# ML estimates (not simulated directly)

Hf2Co4Cu3Pt8 [I4/mmm], (112) surface | ML-r2SCAN | r2SCAN-calculated oxygen adsorption energy ΔE_O -0.62 eV
CaDyF6Mo [P-31c] | ML-HSE06 | electronic part of the relative permittivity (εel) 2.35
AgBiO8W2 [P2/c], Bi(Ag), in the growth that favours it most | ML-r2SCAN with HSE06 band edges (remark: further charges may be stable) | formation energy (EF = Eg/2) 0.53 eV
PdTe2/single-layer GaTe junction | ML-r2SCAN+rVV10 with HSE06 band edges (remark: this method failed a lab check) | Ec − EF at the interface 1.03 eV